Estimates, from a fitted model

For each compound: ML-estimated band gap [eV]; ML-estimated Debye temperature Θ_D [kelvins]
CdNdSn2S6 is 1.3 253
Eu0.94Ba0.06Cu2SnSe4 is 1.6 203
Ba2HoNbO6 is 3.8 440
Rb2Mg3S4 is 4.3 280
Br3RbSn is 2.2 135
TlV0.03As0.97O3 is 3.3 217
Sm2Ti4Pb6O17 is 3.5 302
K2Zn0.05Pd0.95Cl4 [Pnma, No. 62] is 1.9 192
Li0.9Na0.1Cu3TiS4 is 2.2 309
Ca2Sm4Tm2S11 is 2.2 282
Be3Al2Si6Te18 is 1.5 190
ZnAgAsSe3 is 1.5 193
La2Mn0.85Cu0.15GeO6 is 1.9 414
Sm3B5O12 is 6.4 594
Rb0.9Cs0.1EuGeS4 is 1.8 196
CaLa2Ti3S10 is 0.9 336
Ca4.5Cd0.5B3O9F is 5.7 483
K0.83Sr0.998Ce0.001PO4.171 is 7.6 425
ordered CdSn0.5Ge0.5As2 is 0.38 236
Er2RbPS7 [C2/c, No. 15] is 2.9 238
Cs0.9K0.1La2TaO6 is 4.5 309
ZnInAsSe [R3m, No. 160] is 1.2 249
Rb2OsBr3Cl3 is 1.7 125
Ca4CoO(BiO3)3 is 2.2 293